compound  symmetry  system  theory  remark  trap level E_t − E_v (0/+) [eV]
Ge2 N6 Sr5  No. 15  Sr_i defect  ML-r2SCAN with HSE06 band edges  further charges may be stable  2.49
Al4 O7 Sn1  No. 31  vanadium substituting for Al  ML-r2SCAN with HSE06 band edges  further charges may be stable  1.93
Al2 As3 Ga1  No. 9  As_Ga defect  ML-r2SCAN with HSE06 band edges  further charges may be stable  0.99
Ba1 Se2  No. 14  I_Se defect  ML-HSE06 hybrid DFT  further charges may be stable  0.67
Ga5 La3 O14 Pd1  No. 150  La_Ga defect  ML-DD-RSH-CAM  further charges may be stable  1.61
Ag3 N1 O3 Se1  No. 161  Ba_Ag defect  ML-HSE06 hybrid DFT  further charges may be stable  1.79
In4 S5 Se1 Zn2  No. 5  Al_In defect  ML-HSE06 hybrid DFT  further charges may be stable  0.04
Si  No. 227  Mo_Si defect  ML-HSE06 hybrid DFT  further charges may be stable  0.28
Ca1 Se2 Tl2  No. 164  Ca_Se defect  ML-HSE06 hybrid DFT  further charges may be stable  0.77
Cd1 Ga4 P4 S1  No. 160  Si_Ga defect  ML-r2SCAN with HSE06 band edges  further charges may be stable  2.31
O4 Sc1 Ta1  No. 13  C_O defect  ML-r2SCAN with HSE06 band edges  further charges may be stable  3.07
O5 Pt1 Sr1 Tl2  No. 1  Pt_Tl defect  ML-r2SCAN with HSE06 band edges  further charges may be stable  0.77
Ca1 O3 Pd1  No. 62  Gd_Pd defect  ML-HSE06 hybrid DFT  further charges may be stable; 4f levels left out  0.50
N3 Y1 Zn3  No. 194  Al_Zn defect  ML-r2SCAN with HSE06 band edges  further charges may be stable  1.84
Be1 P2  No. 15  S_P defect  ML-HSE06 hybrid DFT  further charges may be stable  0.93
Mg1 O8 Zn7  No. 156  Sc_Mg defect  ML-HSE06 hybrid DFT  further charges may be stable  2.81
Al1 Au3 N4  No. 8  Gd_Au defect  ML-HSE06 hybrid DFT  further charges may be stable; 4f levels left out  1.13
Mg1 Se2 Zn1  No. 33  Al_Zn defect  ML-r2SCAN+rVV10 with HSE06 band edges  further charges may be stable  3.09
B3 F1 H4 Mg4 O6  No. 14  V_Mg defect  ML-r2SCAN+rVV10 with HSE06 band edges  further charges may be stable  0.78
O8 P2 Sr1 Zr1  No. 2  Nb_Zr defect  ML-DD-RSH-CAM  further charges may be stable  4.14
AgCuIn2S4  I-42m  Sr on Ag's site  ML-r2SCAN with HSE06 band edges  further charges may be stable  1.05
Li1 N3 Si2  No. 36  Zr_Li defect  ML-r2SCAN with HSE06 band edges  further charges may be stable  4.42
Ga2 Se3  No. 9  Se_Ga defect  ML-HSE06 hybrid DFT  further charges may be stable  0.44
Cu3 K1 S2  No. 12  S_Cu defect  ML-r2SCAN+rVV10 with HSE06 band edges  further charges may be stable  0.18
Ag1 Er1 Te2  No. 156  V_Te defect  ML-HSE06 hybrid DFT  further charges may be stable; 4f levels left out  0.43
Ba2 S1 Se1  No. 166  La_Ba defect  ML-r2SCAN+rVV10 with HSE06 band edges  further charges may be stable  2.86
Ac1 K1 Li2 Sb2  No. 164  H_i defect  ML-HSE06 hybrid DFT  further charges may be stable  0.37
BaCaMnSe3  Cmcm  interstitial Ca  ML-DD-RSH-CAM  further charges may be stable  3.02
SrZn4Te2S3  Fm-3m  S vacancy  ML-HSE06 hybrid DFT  further charges may be stable  0.98
Zn3WN4  Pmn21  Ce on Zn's site  ML-HSE06 hybrid DFT  further charges may be stable  3.25
Ga12 K8 Ni2 P14 Zn1  No. 123  O_P defect  ML-HSE06 hybrid DFT  further charges may be stable  0.65
Ca1 Er2 S4  No. 62  Er_S defect  ML-r2SCAN with HSE06 band edges  further charges may be stable; 4f levels left out  2.35